# Machine-learning estimates for possibly hypothetical materials

formula	space group	theory	mean sound speed [km/s]
Sr3CdB3	P-3m1	ML-r2SCAN meta-GGA	2.5
Zn2FeNi9	P4/mmm	ML-r2SCAN meta-GGA	3.5
YAcO3	P-1	ML-r2SCAN meta-GGA	2.9
K4TeO5	C2/c	ML-r2SCAN meta-GGA	2.8
Rh10Ta	Fd-3m	ML-r2SCAN meta-GGA	3.9
La3Au4Si2	C2/m	ML-r2SCAN meta-GGA	2.2
La15Zr3Nb6Ge10B6	P-1	ML-r2SCAN meta-GGA	2.8
Sr3Ga3P4Pt4Rh	P-4m2	ML-r2SCAN meta-GGA	2.4
La3Ir4Si4	I-43m	ML-r2SCAN meta-GGA	2.8
AgEuSiS4	P21	ML-r2SCAN meta-GGA	2.3
DyTeSe2	P1	ML-r²SCAN+rVV10	1.9
Pb2NaBr5	C2/c	ML-r²SCAN+rVV10	1.6
Sr2BN2Cl	I4_132	ML-r2SCAN meta-GGA	2.7
SrY4Pd5	P4/mmm	ML-r2SCAN meta-GGA	2.3
NdCuGe	P63/mmc	ML-r2SCAN meta-GGA	3.0
SnGa8Sb12As2Cl4	P-42m	ML-r²SCAN+rVV10	2.2
CuLa5Si2	I4/mcm	ML-r2SCAN meta-GGA	1.8
Ni14IrCu	Amm2	ML-r2SCAN meta-GGA	3.4
Mn4HfLa3	P4/mmm	ML-r2SCAN meta-GGA	2.1
Sc5Ge2Ir	I4/mcm	ML-r2SCAN meta-GGA	2.9
AlZn3Pd4Ca2	P-4m2	ML-r2SCAN meta-GGA	2.0
Ru2Sn4In9Y8	Fmmm	ML-r2SCAN meta-GGA	2.6
Al8Pd4Sr	I4/mmm	ML-r2SCAN meta-GGA	4.0
Au11PtAl	C2/m	ML-r2SCAN meta-GGA	1.3